1. V₃Cu₃MgP₄ (No. 187): ML-DFT-r2SCAN plasma energy 1.62 eV
2. BiCu₃InLaSb₃ (No. 10): ML-r²SCAN+rVV10 plasma energy 3.70 eV
3. Y3Hf12MgN16 (P-3m1): ML-r²SCAN, from the Fermi surface ⟨ωp⟩ 5.18 eV
4. Pt₂Os₃Ta₂ (No. 12): ML-DFT-r2SCAN plasma energy 3.85 eV
5. Zr8Co2Pd (C2/m): ML-DFT-r2SCAN plasma energy 2.22 eV
6. Ta₂Ir (No. 63): ML-DFT-r2SCAN plasma energy 4.42 eV
7. YPd3Pt2 (R-3m): ML-DFT-r2SCAN plasma energy 4.25 eV
8. Ga₂Ca₂Sr (No. 127): ML-DFT-r2SCAN plasma energy 3.04 eV
9. In₇TlTi₇Te₁₅ (No. 71): ML-r²SCAN+rVV10 plasma energy 1.17 eV
10. Al₈RhY₂ (No. 2): ML-DFT-r2SCAN plasma energy 3.87 eV
11. Sn₄NbHf₃ (No. 146): ML-DFT-r2SCAN plasma energy 2.95 eV
12. La9Mg3Zn5Fe2Au2 (I41/a): ML-DFT-r2SCAN plasma energy 1.70 eV
13. Y4Nb12Se3N (Pmmm): ML-DFT-r2SCAN plasma energy 2.97 eV
14. FeNi24RhC6 (C2/m): ML-DFT-r2SCAN plasma energy 2.28 eV
15. Co₄ThB₄ (No. 86): ML-DFT-r2SCAN plasma energy 1.70 eV
16. Ru₅CoGa₂Zn₄ (No. 14): ML-DFT-r2SCAN plasma energy 3.42 eV
17. Bi₃Au₄SrBa₂ (No. 115): ML-r²SCAN+rVV10 plasma energy 2.60 eV
18. RuCo₆Zn₂Mn₃ (No. 157): ML-DFT-r2SCAN plasma energy 3.18 eV
19. Pt₁₆NiCo₇Hf₈ (No. 123): ML-DFT-r2SCAN plasma energy 2.62 eV
20. BiCu₄Sr₂As₃ (No. 115): ML-DFT-r2SCAN plasma energy 4.45 eV
21. Al₅Rh₂Ti (No. 65): ML-DFT-r2SCAN plasma energy 3.52 eV
22. Ni₆CoCa₂Te₆ (No. 1): ML-r²SCAN, from the Fermi surface ⟨ωp⟩ 1.90 eV
23. Sn₄GaMg₅ (No. 123): ML-DFT-r2SCAN plasma energy 8.98 eV
24. Au₃Co₃Nb₂Sc₄ (No. 123): ML-DFT-r2SCAN plasma energy 3.35 eV